Estimates for ideal, clean interfaces

| Formula | Theory | Work of separation W_sep [J/m2] |
|---|---|---|
| film of CoGa(110) on Co2MnSi(211) | ML-predicted r²SCAN+rVV10 | 3.67 |